- intermetallic Ba2MgGa (space group Cmcm, No. 63): ML-DFT-r2SCAN theoretical density 4.17 g/cm³
- calcite-structured CaCO3(10−14)/Co(0001) interface: ML-r2SCAN+rVV10 (remark: this method failed a lab check) Wad (capped at 2γ_metal) 0.71 J/m^2